Machine-learning estimates for possibly hypothetical materials (not calculations).

crystal; theory; VBO (film relative to the substrate) [eV]
P6̄m2 GaSe(0001) on P4̄m2 CdZnTe₂(100) [zincblende (110)], lattice match 2; ML-r2SCAN+rVV10 with HSE06 band edges; -0.2
I4/mmm Ba₂SnO₄(001) on Pm3̄m BaSnO₃(110); ML-r2SCAN+rVV10 with HSE06 band edges; 1.7
I41/a BaWO4(001) on I-4m2 KGa3(112); ML-r2SCAN+rVV10 with HSE06 band edges; -4.9
Fm-3m Ar(110) on Fm-3m SrO(100); ML-r2SCAN+rVV10 with HSE06 band edges; -6.3